Estimates, from a fitted model

For each compound: ML-estimated Vickers hardness H_V [GPa]; ML-estimated bulk modulus B [GPa]; ML-estimated Young's modulus [GPa]; ML-estimated Debye temperature θ_D [kelvin]
Bi$_{1.37}$In$_{0.55}$Co$_{0.9}$Rh$_{0.1}$ is 2.8 73 80 189
Al$_{2}$C is 10 142 240 781
CuNdBaTe$_{3}$ is 1.8 38.1 50 179
Ru$_{2}$Zn$_{20}$Cr is 3.6 101 130 311
TaCo0.99Mg0.01P2 is 11 196 280 446
Bi$_{9}$Cu$_{3}$Cs$_{4}$Se$_{17}$ is 1.1 34.1 42 164
Al$_{2.35}$Ga$_{0.65}$Ni$_{2}$ is 12 136 220 522
Tm$_{2}$NiSi$_{2}$Ge$_{4}$ is 5.7 102 150 350
TlGaSnS4 is 1.3 23.8 35 194
Li2MgTe4Si is 2.1 29.9 29 184
NiCrC$_{2}$ is 13 215 280 636
CuInDyS3 is 2.9 60 70 253
MnTa$_{4}$C$_{3}$ is 12 274 350 431
Nd2Mg6Sb2Au is 3.4 55 79 259
BaF5 is 1.0 26.6 27 208
Tb$_{2}$PbTe$_{2}$Se$_{2}$ is 1.6 48.9 64 187
Nb$_{3.15}$Ge$_{0.85}$ is 9 175 210 316
Si0.92Ge0.08O2 is 11 44.7 90 558
Cu$_{1.1}$Pt$_{0.83}$Pd$_{0.14}$Bi$_{0.97}$Se$_{0.4}$S$_{2.56}$ is 1.5 60 59 211
GdBi$_{3}$S$_{6}$ is 1.5 49.9 60 211
NbGe is 7.5 171 230 417
Ag$_{6}$Ta$_{7}$ is 2.5 162 170 268
La$_{2}$SrSiS$_{6}$ is 3.4 60 72 291
Cs2InCuSe4 is 1.1 19.2 26 149
Ti$_{3}$Se is 5.9 127 150 341
K$_{3}$S$_{2}$ (space group P$\bar{4}$2$_{1}$m) is 0.63 23.1 28 239
RhNi$_{3}$ is 1.2 201 220 428
NbGdHf is 2.0 75 90 200
Ga$_{4}$FeY (space group Pbam) is 5.3 99 150 366
S$_{2}$Se is 0.57 10.8 19 164
TiOs$_{0.3}$Co$_{0.7}$ is 6.1 189 180 389
V$_{2.29}$Cr$_{0.294}$Fe$_{0.006}$Ti$_{0.41}$O$_{5}$ is 12 179 190 578